Estimates for ideal, clean interfaces

At the ML-r2SCAN+rVV10 level, V (110) (Im-3m) deposited on Ti₂GaC (0001) (P6₃/mmc) shows a work of separation of 4.5 J/m².

At the ML-r2SCAN+rVV10 level, MgPdF₆ (01-12) (R-3) deposited on Zn₂PN₃ (100) (Cmc2₁) shows a work of separation of 1 J/m².